Machine-learning estimates, not calculations

With ML-HSE06, we obtain for Si occupying one Mo site immediately neighbouring a single Se atom replacing S in 2H-MoS2 a binding energy of the complex formed via Se_S(0) + Si_Mo(-1) → Se_S–Si_Mo(-1) of 0 eV.

With ML-predicted HSE06, we obtain for the Ti_Mg substitutional defect next to the N interstitial in rock-salt MgO (remark: shallow levels aren't counted) a thermodynamic 0/-1 level above the valence band of 5.78 eV.

With ML-HSE06, we obtain for La occupying one Si site in the first coordination shell of In at a site normally held by Si in orthorhombic Si2N2O a binding energy of the complex formed via In_Si(0) + La_Si(0) → In_Si–La_Si(0) of 0.93 eV.

Calculations on the Te interstitial with charge 0 in Cu2O (cuprite) with ML-r2SCAN yield a diffusion barrier of 0.35 eV.

Calculations on a single Nb atom replacing Hf directly beside interstitial Be in baddeleyite-type HfO2 with surrogate HSE06 (remark: shallow levels aren't counted) yield a -2/-3 level, VBM-referenced of 5.63 eV.

Calculations on Na on Ga's site next to Si on Ga's site in hexagonal GaN with estimated HSE06 yield a binding energy of the -1 complex of 1.12 eV.

Calculations on mobile interstitial C in charge state +4 in Y3Al5O12 (Ia-3d) (garnet) with surrogate r2SCAN yield a migration barrier of 1.56 eV.

With surrogate HSE06, we obtain for the V_Si-K_i complex in α-quartz SiO2 (remark: shallow levels aren't counted) a transition level below conduction band (-2/-3) of 2.44 eV.